Machine-learning estimates, not calculations

Fm3̄m CoSi₂(111) deposited on Fm3̄m SrSe(100) by estimated r²SCAN+rVV10 (remark: this method failed a lab check: work of separation) => ideal work of separation (W_sep) 0.68 J m-2
Fm3̄m Ir₂P(110) deposited on F4̄3m AlP(100) by estimated r²SCAN+rVV10 (remark: this method failed a lab check: work of separation) => ideal work of separation (W_sep) 3.04 J m-2
Pm3̄m CsPbF₃(110) deposited on Pnma P₂O₅(100) by estimated r²SCAN+rVV10 => ideal work of separation (W_sep) 0.48 J m-2
P6₃/mcm Ti₅Si₃(101̄1) deposited on Fd3̄m LaRh₂(110) by estimated r²SCAN+rVV10 => ideal work of separation (W_sep) 4.13 J m-2
Fm-3m SrSe(100) on F-43m BP(110) by estimated r²SCAN+rVV10 => ideal work of separation (W_sep) 0.41 J m-2
Fm3̄m Pd(110) deposited on P4/mmm FeNi(101) by estimated r²SCAN+rVV10 => ideal work of separation (W_sep) 3.85 J m-2
Pmc2₁ ScAlN₂(100) [wurtzite (11-20)] deposited on Pmn2₁ AgCu₂PS₄(010) by estimated r²SCAN+rVV10 => ideal work of separation (W_sep) 1.13 J m-2
I4/mmm Gd₂BiO₂(101) deposited on Pnma NiSi(111) by estimated r²SCAN+rVV10 => ideal work of separation (W_sep) 1.68 J m-2
Cmcm CaAg(010) on P6/mmm TiB2(0001) by estimated r²SCAN+rVV10 => ideal work of separation (W_sep) 2.59 J m-2
Pm3̄m PrB₆(111) deposited on I4/m Ba₂CaWO₆(101) by estimated r²SCAN+rVV10 (remark: this method failed a lab check: work of separation) => ideal work of separation (W_sep) 1.22 J m-2
Pm-3m Sc3InN(110) on I4/mcm TlInSe2(110) by estimated r²SCAN+rVV10 (remark: this method failed a lab check: work of separation) => ideal work of separation (W_sep) 2.09 J m-2
P4/mmm TaRu(101) deposited on R3̄m AgScO₂(011̄2) by estimated r²SCAN+rVV10 (remark: this method failed a lab check: work of separation) => ideal work of separation (W_sep) 2.46 J m-2
Pm3̄m LaZn(111) deposited on P4₂/mnm MgF₂(101) by estimated r²SCAN+rVV10 (remark: this method failed a lab check: work of separation) => ideal work of separation (W_sep) 0.79 J m-2
C40-type VSi₂(0001) covered by Ca(111) by estimated r²SCAN+rVV10 (remark: this method has passed no lab check, and failed one on pairs that react) => separation work 1.92 J m-2
Cmcm YSi(001) deposited on I4/mmm Ba₂ZnN₂(001) by estimated r²SCAN+rVV10 (remark: this method failed a lab check: work of separation) => ideal work of separation (W_sep) 1.31 J m-2
GeO₂(100) (rutile type) covered by Pt₃Sn(111) by estimated r²SCAN+rVV10 (remark: this method failed a lab check: a work of adhesion's change between two substrates) => separation work 0.54 J m-2
Pm-3m VTc(111) on Imm2 Cu2GeTe3(121) by estimated r²SCAN+rVV10 => ideal work of separation (W_sep) 3.21 J m-2
Im3̄m Mo(111) deposited on Cmcm YSi(010) by estimated r²SCAN+rVV10 => ideal work of separation (W_sep) 3.24 J m-2
Im3̄m Cs(110) deposited on P6₃/mmc BN(0001) by estimated r²SCAN+rVV10 (remark: this method failed a lab check: work of separation) => ideal work of separation (W_sep) 0.26 J m-2
I4₁/amd YSi₂(001) deposited on P4₂/mnm V₈N(110) by estimated r²SCAN+rVV10 => ideal work of separation (W_sep) 3.71 J m-2
Fm3̄m TiN(100) deposited on Pbam PbZrO₃(011) by estimated r²SCAN+rVV10 (remark: this method failed a lab check: work of separation) => ideal work of separation (W_sep) 1 J m-2
P4̄3m Cu₃NbSe₄(110) deposited on Fd3̄m Ge(110) by estimated r²SCAN+rVV10 => ideal work of separation (W_sep) 0.99 J m-2
R3m NiS(112̄0) deposited on P6₃mc PbI₂(0001) by estimated r²SCAN+rVV10 (remark: this method failed a lab check: work of separation) => ideal work of separation (W_sep) 0.27 J m-2
I4/mmm RbAgO(110) deposited on R3̄m NaTmS₂(101̄4) by estimated r²SCAN+rVV10 => ideal work of separation (W_sep) 0.57 J m-2